* Y8CoIn3 in P63mc, (11-20) surface: ML-DFT (PBEsol) work function 3.1 eV
* GaAsSb (25% Sb)/AlAs heterostructure grown on In$_{0.125}$Al$_{0.875}$As(001): ML-HSE06+SOC (remark: this method failed a lab check) hole barrier from the first layer into the second 0.9 eV
* MnNi$_{2}$InN in P$\bar{3}$m1: ML-DFT (r2SCAN) formation energy -0.2 eV/atom
* Mg3Se2S in P-3m1, (10-13) surface: ML-r2SCAN+rVV10 ionization energy 5.5 eV
* bismuth-II, dilute-limit Si incorporation: ML-r2SCAN+rVV10 heat of solution from its element 1.1 eV
* TlNbCl$_{6}$ in C2/c: ML-r2SCAN+rVV10 hole mass 2.7 m_e
* Ge$_{2}$V$_{2}$O$_{7}$ in C2/m: ML-GW (G₀W₀@r2SCAN) estimated band gap 2.4 eV
* Bi(0001) on Hf-ended SrHfO3(010) (orthorhombic perovskite structure): ML-r2SCAN+rVV10 with HSE06 band edges electron barrier 3.1 eV
* cubic Pt(110) on a triclinic Nb$_{2}$Se$_{9}$(001) substrate: ML-r2SCAN+rVV10 with HSE06 band edges (remark: this method failed a lab check) electron barrier 0.9 eV
* La$_{2}$AlO$_{3}$N in I4mm, (101) surface plane: ML-DFT (r2SCAN) ionization energy 3.9 eV
* Ce$_{3}$TeAlS$_{7}$ in P6$_{3}$: ML-DFT (r2SCAN) mean electron effective mass 25 m_e
* Fe$_{3}$SrSn in R$\bar{3}$m, (11$\bar{2}$0) surface plane: ML-DFT (r2SCAN) work function 3.3 eV
* InAlAs$_{2}$ channel with an amorphous TaO$_{1.82}$N$_{0.45}$ dielectric: ML-r2SCAN with hybrid band edges (remark: a learned potential made the glass; this method failed a lab check) electron barrier 0.6 eV
* Ba$_{3}$La$_{3}$Eu$_{2}$S$_{8}$ in P2/m: ML-r2SCAN+rVV10 formation energy -2.4 eV/atom
* tetragonal W$_{5}$Si$_{3}$(110) on a hexagonal ZnO(11$\bar{2}$0) substrate: ML-r2SCAN+rVV10 with HSE06 band edges (remark: this method failed a lab check) electron barrier 0.0 eV
* SrF2 in I-42m, interstitial F: ML-hybrid DFT (HSE06) (remark: further charges may be stable) transition level above valence band (0/-1) 1.9 eV